ML-DD-RSH-CAM predicts that H_i in PdGeS3 (space group #12) (remark: further charges may be stable) has a transition level ε(0/-1) measured from the VBM of 2.32 eV.
ML-HSE06 predicts that Ni_Mg in Sr2MgBiSb (space group #36) (remark: further charges may be stable) has a transition level ε(0/-1) measured from the VBM of 0.48 eV.
ML-HSE06 predicts that P vacancy in Mg2SnSiP4 (space group I-4) (remark: further charges may be stable) has a transition level ε(0/-1) measured from the VBM of 1.58 eV.
ML-HSE06 predicts that C_O in silver tantalate (space group #161) (remark: further charges may be stable) has a transition level ε(0/-1) measured from the VBM of 1.96 eV.
ML-r2SCAN with HSE06 band edges predicts that Nb_W in tristrontium tungstate (space group #148) (remark: further charges may be stable) has a transition level ε(0/-1) measured from the VBM of 1.32 eV.
ML-r2SCAN with HSE06 band edges predicts that Au_Cd in Ag2CdSiSe2S2 (space group #5) (remark: further charges may be stable) has a transition level ε(0/-1) measured from the VBM of 0.55 eV.
ML-r2SCAN with HSE06 band edges predicts that N_S in SrAg2SiS4 (space group #23) (remark: further charges may be stable) has a transition level ε(0/-1) measured from the VBM of 0.00 eV.
ML-r2SCAN with HSE06 band edges gives Sc on Hf's site in Hf3N4 (space group P63/m) (remark: further charges may be stable) a transition level ε(0/-1) measured from the VBM of 0.15 eV.
ML-r2SCAN with HSE06 band edges predicts that Pb on Ca's site in Ca4PbS5 (space group C2/m) (remark: further charges may be stable) has a transition level ε(0/-1) measured from the VBM of 2.77 eV.
ML-r2SCAN with HSE06 band edges gives N_Se in MgSe2 (space group #205) (remark: further charges may be stable) a transition level ε(0/-1) measured from the VBM of 0.57 eV.
ML-r2SCAN with HSE06 band edges predicts that Mg on Al's site in GaAlN2 (space group Pmc21) (remark: further charges may be stable) has a transition level ε(0/-1) measured from the VBM of 0.70 eV.
ML-r2SCAN+rVV10 with HSE06 band edges predicts that As_S in gallium sesquisulfide (space group #9) (remark: further charges may be stable) has a transition level ε(0/-1) measured from the VBM of 0.94 eV.
ML-r2SCAN+rVV10 with HSE06 band edges predicts that P_Rb in Rb5AgP2 (space group #71) (remark: further charges may be stable) has a transition level ε(0/-1) measured from the VBM of 1.02 eV.
ML-DD-RSH-CAM predicts that Ag_Ca in Ca3Al2P4 (space group #15) (remark: further charges may be stable) has a transition level ε(0/-1) measured from the VBM of 0.17 eV.
ML-HSE06 gives Sn_Sb in indium(III) antimonide (space group #216) (remark: further charges may be stable) a transition level ε(0/-1) measured from the VBM of 0.03 eV.
ML-HSE06 predicts that N_F in CeNF (space group #129) (remark: further charges may be stable) has a transition level ε(0/-1) measured from the VBM of 0.95 eV.
ML-r2SCAN with HSE06 band edges gives Va_Co in CoAlGeO4 (space group #82) (remark: further charges may be stable) a transition level ε(0/-1) measured from the VBM of 1.88 eV.
ML-r2SCAN with HSE06 band edges gives H_i in rubidium tetracyanoplatinate(II) (space group #74) (remark: further charges may be stable) a transition level ε(0/-1) measured from the VBM of 2.95 eV.
ML-DD-RSH-CAM gives F_Se in GeIrSe (space group #4) (remark: further charges may be stable) a transition level ε(0/-1) measured from the VBM of 0.64 eV.
ML-r2SCAN with HSE06 band edges predicts that Va_F in Sb3O4F (space group #14) (remark: further charges may be stable) has a transition level ε(0/-1) measured from the VBM of 2.86 eV.
ML-r2SCAN with HSE06 band edges predicts that Sn_Sb in PtSiSb (space group #61) (remark: further charges may be stable) has a transition level ε(0/-1) measured from the VBM of 0.00 eV.
ML-DD-RSH-CAM gives Va_O in RbPbSbO5 (space group #15) (remark: further charges may be stable) a transition level ε(0/-1) measured from the VBM of 3.46 eV.
ML-HSE06 gives N_Se in Sr2Mg2O2SeS (space group #156) (remark: further charges may be stable) a transition level ε(0/-1) measured from the VBM of 1.41 eV.
ML-r2SCAN with HSE06 band edges gives F_O in 9R-barium metasilicate (remark: further charges may be stable) a transition level ε(0/-1) measured from the VBM of 4.96 eV.
ML-HSE06 gives C_O in Ba4PdTi2O10 (space group #64) (remark: further charges may be stable) a transition level ε(0/-1) measured from the VBM of 2.51 eV.
ML-r2SCAN+rVV10 with HSE06 band edges predicts that Br_Se in AgInP2Se6 (space group #163) (remark: further charges may be stable) has a transition level ε(0/-1) measured from the VBM of 0.95 eV.
ML-r2SCAN with HSE06 band edges predicts that K on Ba's site in BaCaO2 (space group Pnma) (remark: further charges may be stable) has a transition level ε(0/-1) measured from the VBM of 0.67 eV.
ML-HSE06 gives N on Se's site in GaSe2 (space group P1) (remark: further charges may be stable) a transition level ε(0/-1) measured from the VBM of 0.50 eV.
ML-r2SCAN with HSE06 band edges gives Rh_O in BaMg3(CO3)4 (space group #155) (remark: further charges may be stable) a transition level ε(0/-1) measured from the VBM of 3.89 eV.
ML-HSE06 predicts that Zr_Al in Al2SbAs (space group #122) (remark: further charges may be stable) has a transition level ε(0/-1) measured from the VBM of 1.63 eV.
ML-HSE06 predicts that Ni on Al's site in InAl4Sb5 (space group Imm2) (remark: further charges may be stable) has a transition level ε(0/-1) measured from the VBM of 0.13 eV.
ML-HSE06 gives C_As in RhSbAs (space group #14) (remark: further charges may be stable) a transition level ε(0/-1) measured from the VBM of 0.04 eV.